Estimates, from a fitted model

For each compound: ML-estimated enthalpy of formation ΔH_f [eV/atom]; ML-estimated bulk modulus B [GPa]; ML-estimated atomic volume [Å³ per atom]; ML-estimated Debye temperature Θ_D [K]
Ba<sub>8</sub>P<sub>2</sub>O<sub>13</sub> | -3.14 77 17.06 295
potassium hexafluorostannate(IV) (K<sub>2</sub>SnF<sub>6</sub>) | -2.98 26.3 15.23 257
Zn<sub>0.31</sub>Mn<sub>2.69</sub>O<sub>4</sub> | -2.02 179 10.68 494
Sb0.91Bi0.09SI | -0.33 20.5 29.7 148
BaCo<sub>2</sub>O<sub>4</sub> | -1.87 98 13.60 342
Fe<sub>2.41</sub>Cu<sub>0.336</sub>H<sub>0.014</sub>O<sub>4</sub> | -1.62 200 10.11 543
MgTiSe<sub>3</sub> | -1.30 54 21.9 264
Mn<sub>2</sub>Cr<sub>2</sub>MoO<sub>7</sub> | -2.21 164 10.91 498
Rb2Lu2B2MoO10 | -2.82 86 13.79 336
Co<sub>4</sub>Bi<sub>2</sub>O<sub>9</sub> (P-3c1) | -1.31 112 11.88 362
SrFe<sub>4</sub>O<sub>7</sub> | -1.98 136 12.58 465
Rb<sub>2</sub>NaCeCl<sub>6</sub> | -2.44 20.4 31.6 194
diphosphorus pentasulfide (P<sub>2</sub>S<sub>5</sub>) | -0.24 10.4 25.2 210
VI<sub>5</sub> | -0.35 10.1 38.3 102
Li<sub>3</sub>InN<sub>2</sub> | -0.49 89 10.13 580
K<sub>0.94</sub>Rb<sub>0.06</sub>F | -2.94 31.2 19.58 317
InCo<sub>2</sub>I<sub>4</sub>Cl<sub>3</sub> | -0.72 15.2 31.2 133
Cu2GaTi | -0.29 131 13.50 351
Al<sub>0.9</sub>In<sub>0.1</sub>N | -1.47 193 10.90 820
Al<sub>2</sub>MnCu | -0.23 115 13.47 467
RbCuBr<sub>4</sub> | -0.99 11.9 32.0 120
Gd2MnGa | -0.41 56 23.2 229
Ti<sub>4</sub>Sn | -0.30 113 17.76 346
Rb<sub>2</sub>HgBr<sub>4</sub> | -1.43 11.2 37.5 97.6